None of the values below was calculated or measured; each is a machine-learned estimate of what the named method would yield. Some random noise has been added.

The value we adopt for the ML-HSE06 neutral binding energy (referenced to the two isolated neutral defects, positive if pairing is favoured) of a pair of adjacent defects in ZnTe (F-43m) comprising the Mo-on-Zn substitution and an interstitial S atom is about 2.9 eV.
Result for substitutional C on the Si site at the interface of Si(111) with an overlayer of Sn (remark: an idealized interface), ML-r2SCAN level, best-site segregation energy (interface minus semiconductor interior): about -0.2 eV.
The ML-r2SCAN data give the relaxed film-substrate work of separation for W(110) on B-type pentoxide-type Nb2O5(110) with 8.2 atoms/nm² of Cl where the two meet (remark: not checked against measurements) as 0.0 J/m².
If you need the defect-pair binding energy for a complex of Re substituting for Ge and Si on the Ge sublattice at nearest-neighbour separation in Ge (Fd-3m) (remark: all defects neutral), ML-HSE06 gives 0.44 eV.
Using ML-r2SCAN+rVV10, we find that the relaxed separation energy per unit area for RuAl(110) bonded to Y-ended YB2(11-21) (aluminium diboride structure) with 8.4 atoms/nm² of Cl in between (remark: this method has passed no lab check, and failed one on pairs that react) is 0.8 J/m2.
The short answer is that the ML-HSE06 defect-pair binding energy for the defect formed when an empty Sn lattice site captures one Ru atom in an interstitial position in SnO (remark: all defects neutral) is 0.8 eV.
Within the ML-HSE06 approximation, the binding energy (separated minus paired, all defects neutral) for a pair of adjacent defects in wurtzite GaN comprising an extra Au atom between lattice sites and one O atom in place of a host N atom takes the value 2.1 eV.
If you need the binding energy (cost of moving the two defects far apart, all species neutral) for Pd at an interstitial site taken up by a vacant S site in bulk 2H-MoS2, ML-HSE06 gives 2.4 eV.
The ML-HSE06 result for the total binding energy (fully separated minus clustered, neutral charge states throughout) of a vacancy decorated with one Te and two C on adjacent substitutional sites in germanium is 2.7 eV.
The value we adopt for the ML-HSE06 complex binding energy (sum of the two neutral formation energies minus that of the neutral pair) of the 1NN complex of Cd at a site normally held by La with the Li interstitial in rhombohedral LaAlO3 is about 5.1 eV.
The ML-r2SCAN+rVV10 functional places the separation energy per unit area (after relaxation, impurity kept on the side that minimizes the energy) for the Cu(111)/rock salt-type ZrC(001) stack with 9.0 Cl atoms per square nanometre between the layers (remark: this method has passed no lab check, and failed one on pairs that react) at 1.18 J/m2.
Turning to interstitial Al at the plane of contact between Na and Ge(111) (remark: an idealized interface), the ML-r2SCAN interfacial dopant segregation energy amounts to -3.1 eV.
For the interface segregation energy (referenced to the dopant inside the semiconductor, negative if the best interface site attracts it) of one Be atom in place of a host Si atom at the junction of TaAl3 (relaxed from COD 4312726) and Si(001) (remark: an idealized interface), ML-r2SCAN yields about -1.8 eV.
For reference, the ML-r2SCAN interface segregation energy for one vanadium atom in an interstitial position placed at the Pd-on-Si(110) interface (remark: an idealized interface) is about -1.9 eV.
Next is the N_i defect paired with Cr substituting for Si at nearest-neighbour distance in silicon, where ML-HSE06 puts the binding energy (drop in energy from two distant neutral defects to one neutral pair) at 2.4 eV.
